Estimates, from a fitted model

Each compound, then its ML-estimated thermal conductivity κ [W m⁻¹ K⁻¹]
InBi2Ga: 2.86
K2ZnSb4Se8: 0.58
B2HgSe4: 1.75
Li6Y6Zr3Ta2O23: 1.88
CsEr(WO4)2: 2.26
Ca0.92Ni0.08O: 7.5
GdTlSe2: 0.99
Si0.85Sn0.15: 21.8
NaC3S4N5: 2.16
Dy2Zr2O7: 1.94
LaMgPO: 4.05
ZnCr: 26.6
CaTmGa2: 16.3
SrGa2SiS6: 0.96
CuCr0.99Sn1.01S4 [Fd-3m]: 1.31
LiY0.4Lu0.6F4: 4.11
Er2Hg12In7: 16.1
Si2Ge3Te6: 1.03
Tl4CoCl6: 0.450
RbAg5Te3: 0.193
Bi2Si2O7: 2.25
CrSi0.97Ge0.03Te3: 1.15
Zr2Fe2O7: 5.6
HfRuSb: 10.4
MnPO3: 3.74
YPSe4: 1.99
Rb0.06Cs4.94Nb2O4Cl9: 0.54
CdCoSb: 13.3
Ga4SnSb2Te: 5.5
Bi2MgSr: 14.6
CeAsS2O: 1.03
NbSiN: 30.9